| formula | space group | method | reflectance (550 nm) [%] |
|---|---|---|---|
| Mg₃CuPt | P2₁/m, no. 11 | ML-r2SCAN meta-GGA | 68.7 |